Task: estimate the ML-DFT (r2SCAN) result for the strontium tantalum copper oxide Sr₃Ta₄Cu₃O₁₆ [No. 2] (at 300 K).
Answer: median group speed of heat-conducting phonon modes 2.6 km/s

Task: estimate the ML-DFT (r2SCAN) result for CdIn2SiN4 [I-42m] (at 300 K).
Answer: median group speed of heat-conducting phonon modes 3.2 km/s